Sn₄₆Cu₇Co₉Mg (C2/m, #12)
functional: ML-r²SCAN
reflectance at a wavelength of 550 nm: 63.3 %

V4Ni2P3 (Amm2)
functional: ML-r²SCAN
reflectance at a wavelength of 550 nm: 53.6 %